Neural-network predictions (not simulated directly).

When tetragonal V3B2(100)/trigonal titanium diselenide (0001) is calculated with ML-r2SCAN+rVV10 (remark: this method failed a lab check), the work of separation W_sep is 2.27 J/m^2.
We ran ML-r2SCAN+rVV10 on cubic magnesium oxide (100)/tetragonal pentatungsten trisilicide (110) (remark: this method failed a lab check) and found that its work of separation W_sep is 1.19 J/m^2.